# Predictions of a model fitted to DFT for known or invented materials

Pt(001) on NbC(001) (rock salt structure) by ML-r2SCAN+rVV10 (remark: this method failed a lab check) => separation work 3.5 J m⁻²
Cu4Si3 (I4/mmm), (116) surface by ML-RPBE => *CO adsorption energy ΔE from RPBE -0.4 eV
NaGe2N3 (0 1 0) (Cmc21, No. 36) by ML-r2SCAN+rVV10 => γ_surf 1.7 J m⁻²
SbS glass (atomic ratio Sb:S = 30:70) by ML-r2SCAN+D3 (remark: a learned potential made the glass) => formation energy E_f -0.1 eV per atom